## BaZnP2O7 (P-1)
ML-r²SCAN+U results
vibrational Helmholtz energy A_vib at 100 K: 85.0 meV/atom

## Li4Be3(PO4)3F (P-43n)
ML-DFT (r2SCAN) results
vibrational Helmholtz energy A_vib at 100 K: 101.2 meV/atom

## MnSrF5 (P2_12_12_1)
ML-r²SCAN+U results
vibrational Helmholtz energy A_vib at 100 K: 46.3 meV/atom

## PtCo2 (Cmcm)
ML-DFT (r2SCAN) results
vibrational Helmholtz energy A_vib at 100 K: 28.0 meV/atom